# Estimates from a network trained on simulations (not simulated directly)

Sr$_{3}$Ca$_{7}$Si$_{18}$Pd$_{11}$ [F$\bar{4}$3m]
functional: ML-r²SCAN
shear modulus μ: 50 GPa

C$_{2}$H$_{5}$Li$_{2}$NO$_{6}$Se [Pna2$_{1}$]
functional: ML-HSE06
predicted energy gap: 6.51 eV

Ba$_{0.5}$Pb$_{0.5}$Zr$_{0.25}$Hf$_{0.75}$O$_{3}$–SrHfO$_{3}$ heterointerface, (001) orientation, at the in-plane lattice constant of BaZr$_{0.5}$Sn$_{0.5}$O$_{3}$
functional: an ML model of a dielectric-dependent hybrid + SOC
remark: this method failed a lab check
ΔE$_{v}$ (Ba$_{0.5}$Pb$_{0.5}$Zr$_{0.25}$Hf$_{0.75}$O$_{3}$ relative to SrHfO$_{3}$): 0.78 eV

VBi$_{2}$Te$_{4}$ [Cmmm]
functional: ML-r2SCAN+rVV10
heat of formation: -0.29 eV atom⁻¹

SrCu4O3 [I-4]
functional: ML-r²SCAN
remark: without LO-TO splitting
highest optical phonon frequency at Γ: 607 1/cm

Pt$_{4}$NiRh$_{3}$ [P2/m]
functional: ML-r2SCAN+rVV10
shear modulus μ: 109 GPa

Ca5ZrRu6 [Immm]
functional: ML-r²SCAN
predicted energy gap: 0.00 eV

(001)-oriented TlLa$_{4}$AlTiTa$_{4}$O$_{20}$ surface [P$\bar{1}$]
functional: ML-r²SCAN
valence band maximum below the vacuum level: 6.41 eV

1L Sb$_{2}$Te$_{3}$ contacted by NiAl(110)
functional: ML-r2SCAN+rVV10
work per unit area to rigidly separate the interface: 1.02 J/m2

GaAs–Si heterointerface, (110) orientation, at the in-plane lattice constant of Ge
functional: ML-HSE06 + SOC
remark: this method failed a lab check
ΔE$_{c}$ (Si relative to GaAs): -0.41 eV

InAlP (In fraction 0.0625)–AlAsP (P fraction 0.0625) heterointerface, (110) orientation, at the in-plane lattice constant of GaAs
functional: ML-HSE06 + SOC
remark: this method failed a lab check
ΔE$_{v}$ (In$_{0.0625}$Al$_{0.9375}$P relative to AlAs$_{0.9375}$P$_{0.0625}$): -0.31 eV

Sn2InS [P4/nmm], neutral S vacancy, S-rich
functional: ML-r²SCAN
E$_{f}$: 1.98 eV